Note: every value here is a machine-learned estimate of the named method's result; none was calculated or measured. Some random noise has been added.

We consider an interstitial Co atom added to a cluster of one Ge substituted next to a vacancy in silicon, for which the ML-HSE06 incremental binding energy (separate cluster and interstitial minus the combined complex, all neutral) is 4.46 eV.
Based on ML-HSE06, the trapping energy (energy released when the neutral cluster binds one more neutral interstitial) for a single Ag interstitial bound to the vacancy-dopant cluster Sb3V in diamond cubic elemental silicon is estimated at about 2.9 eV.
Note that the ML-HSE06 interstitial trapping energy (energy before capture minus energy after, neutral charge states throughout) for a dopant-vacancy complex of composition Ga3V in α-germanium with the Ni_i defect attached is 2.60 eV.
According to ML-HSE06, the trap binding energy (last interstitial only, all species neutral, positive if trapped) for the complex formed when interstitial W joins the vacancy-centred AsV cluster in Si equals 3.5 eV.
If ML-HSE06 is used for a complex of a substitutional Cu impurity at the Si site and a Pt interstitial (Cu_Si–Ptᵢ) in zinc-blende Si₀.₅Ge₀.₅ (long-range-ordered alloy), the resulting E_b (energy cost of separating the pair) for neutral defects is about 2.0 eV.
We consider a vacancy whose nearest neighbours include two Sn in Si after capturing the Au interstitial (remark: all defects neutral), for which the ML-HSE06 incremental interstitial binding energy is 3.9 eV.
For the pairing energy (positive = bound) for neutral defects of Mg on Si's site next to vanadium on Si's site in diamond cubic Si (Fd-3m), ML-HSE06 yields 2.47 eV.
We consider an interstitial S atom bound to the vacancy-centred Ga4V cluster in diamond-cubic Ge (Fd-3m), for which the ML-HSE06 interstitial trapping energy (energy before capture minus energy after, neutral charge states throughout) is about 5.65 eV.
The pair binding energy for neutral pair from neutral constituents (> 0 is attractive) for Be on Si's site next to interstitial Mo in diamond cubic Si (Fd-3m), according to ML-HSE06, is 2.3 eV.
If you need the total binding energy (neutral cluster relative to all its separate neutral parts, positive if bound) for the dopant-decorated vacancy Ga4V in diamond-cubic germanium, ML-HSE06 gives 1.8 eV.
The binding energy of the complex for neutral pair from neutral constituents (positive = bound) obtained with ML-HSE06 for a substitutional Pt impurity next to a substitutional Br impurity (Pt_Si–Br_Si) in Si-I is about 2.3 eV.
ML-HSE06 puts the binding energy E$_{b}$ (> 0 is attractive) for neutral pair from neutral constituents for the complex formed by a tantalum substitutional and a vanadium substitutional in diamond cubic Si at 2.4 eV.
Our ML-HSE06 estimate of the interstitial binding energy (relative to the existing neutral cluster and a distant neutral interstitial, positive if bound) for interstitial Cr trapped by the C4V complex in silicon-I is 1.8 eV.
The ML-HSE06 functional places the incremental binding energy (separate cluster and interstitial minus the combined complex, all neutral) for Cr at an interstitial site added to a single As4V defect in Si at 1.14 eV.
We report the ML-HSE06 E_b for neutral pair from neutral constituents (positive means attraction) for a pair made of a Cd substitutional and a vanadium interstitial defect in diamond cubic Si (Fd-3m) as 2.01 eV.
Applied to Ta on Si's site next to interstitial Ta in diamond cubic Si (Fd-3m), ML-HSE06 gives the E_bind (neutral pair from neutral constituents, positive if bound) as about 1.9 eV.
